# A fitted model's guesses for real and hypothetical materials (not calculations)

ML-r2SCAN+rVV10 run on amorphous C62In38 at 2.610 g/cm³ (remark: a learned potential made the glass) finished: Young's modulus E = 163 GPa
ML-r2SCAN+rVV10 run on amorphous WO₃/Ga₂O₃-doped ZnO (18.1 mol% WO₃ and 6.4 mol% Ga₂O₃) (remark: a learned potential made the glass) finished: Young's modulus E = 75 GPa
ML-DFT (r2SCAN) run on a-Fe₀.₅Si₀.₁B₀.₄ (remark: a learned potential made the glass; the modulus is about 15% above a fully relaxed glass's) finished: Young's modulus E = 224 GPa
ML-r2SCAN+rVV10 run on amorphous Ta32Sr25Te22Al21 oxide (remark: a learned potential made the glass) finished: Young's modulus E = 67 GPa